# Neural-network predictions for real and hypothetical materials (not simulated directly)

amorphous Zn50Ge40Ni10 oxide by ML-r2SCAN+rVV10 (remark: a learned potential made the glass) → formation energy -1.67 eV/atom
a-Ge15Se37Te48 by ML-r2SCAN+rVV10 (remark: a learned potential made the glass) → formation energy 0.00 eV/atom
amorphous Zr90Zn5Sb3Nb2 oxide by ML-r2SCAN+rVV10 (remark: a learned potential made the glass) → formation energy -3.51 eV/atom
Fe31B33Co32Cr4 amorphous alloy by ML-r2SCAN meta-GGA (remark: a learned potential made the glass) → formation energy -0.02 eV/atom
amorphous C50B43H7 at 1.862 g/cm³ by ML-r2SCAN+rVV10 (remark: a learned potential made the glass) → formation energy 0.37 eV/atom
amorphous 77.8SiO2–12Al2O3–7.8B2O3–2.4MgO (mol%) by ML-r2SCAN+rVV10 (remark: a learned potential made the glass) → formation energy -2.94 eV/atom
a-Ge32Te39Se29 by ML-r2SCAN+rVV10 (remark: a learned potential made the glass) → formation energy -0.05 eV/atom
a-Ge16Ag12Te33Se39 by ML-r2SCAN+rVV10 (remark: a learned potential made the glass) → formation energy -0.03 eV/atom
amorphous La46Y34Si20 oxide by ML-r2SCAN+rVV10 (remark: a learned potential made the glass) → formation energy -3.66 eV/atom
Zr75B15Co10 amorphous alloy by ML-r2SCAN meta-GGA (remark: a learned potential made the glass) → formation energy -0.09 eV/atom
amorphous 84Nb2O5-16La2O3 (mol%) by ML-r2SCAN+rVV10 (remark: a learned potential made the glass) → formation energy -3.01 eV/atom
a-Lu0.46Hf0.43Al0.11O0.686N0.686 by ML-r2SCAN+rVV10 (remark: a learned potential made the glass) → formation energy -2.64 eV/atom
a-Hf25Se53Te22 by ML-r2SCAN+rVV10 (remark: a learned potential made the glass) → formation energy -0.92 eV/atom
amorphous 65.1PbO–16.3Bi2O3–18.6TiO2 (mol%) by ML-r2SCAN+rVV10 (remark: a learned potential made the glass) → formation energy -1.67 eV/atom
a-Si18Ge17Se43Te22 by ML-r2SCAN+rVV10 (remark: a learned potential made the glass) → formation energy -0.20 eV/atom
amorphous Si74Se26 by ML-r2SCAN+rVV10 (remark: a learned potential made the glass) → formation energy -0.02 eV/atom
amorphous 67.5BaO–25.2Li2O–7.3La2O3 (mol%) by ML-r2SCAN+rVV10 (remark: a learned potential made the glass) → formation energy -2.69 eV/atom
amorphous Ti75Ga25 oxide by ML-r2SCAN+rVV10 (remark: a learned potential made the glass) → formation energy -3.02 eV/atom
amorphous Co71Al20W9 by ML-r2SCAN meta-GGA (remark: a learned potential made the glass) → formation energy 0.03 eV/atom
amorphous Mo40B49Ti7W4 by ML-r2SCAN meta-GGA (remark: a learned potential made the glass) → formation energy -0.20 eV/atom
amorphous Hf60Al28Zr12 oxynitride with 29% N by ML-r2SCAN+rVV10 (remark: a learned potential made the glass) → formation energy -2.97 eV/atom
a-Ta12Sn27Se61 by ML-r2SCAN+rVV10 (remark: a learned potential made the glass) → formation energy -0.47 eV/atom
Ni79W21 amorphous alloy by ML-r2SCAN meta-GGA (remark: a learned potential made the glass) → formation energy 0.11 eV/atom
amorphous 36.1B2O3–32.4La2O3–16.7Ta2O5–14.8ZnO (mol%) by ML-r2SCAN+rVV10 (remark: a learned potential made the glass) → formation energy -3.09 eV/atom